formula & space group & system & method & defect formation enthalpy ΔH_f [eV] \\
\hline
AgTbSe2 & P212121 & neutral vacancy on the Se sublattice, Se-rich limit & ML-r2SCAN+rVV10 & 2.76 \\
Zn2SiON2 & P63mc & neutral vacancy on the N sublattice, N-rich limit & ML-r2SCAN meta-GGA & 4.25 \\
Zr26Pd21Au5Zn26 & R3 & neutral vacancy on the Zr sublattice, Zr-rich limit & ML-r2SCAN meta-GGA & 0.86 \\
BaYMn2O5 & P4/mmm & neutral O vacancy, O-rich & ML-r2SCAN+U & 4.07 \\